Estimates, from a fitted model

props['Rb4MgGe2Se6']['ML-estimated mean atomic volume'] = '32.1 Å³'